# Machine-learning estimates for possibly hypothetical materials (not simulated directly)

[ML-r2SCAN+rVV10 with HSE06 band edges] Tl(0001) on top of Nb2O5(110): electron barrier height = 0.93 eV
[ML-r2SCAN on a learned potential's paths] lanthanum tin nitride La3SnN2 in Pmmn, V_{N} migration, path: the easiest: migration energy = 1.26 eV
[ML-r2SCAN+D4] In2Te2Se in R-3m: estimated energy band gap = 0.00 eV
[ML-r2SCAN] gadolinium scandium oxide GdScO3 in P2: hole effective mass m_p* = 4.4 mₑ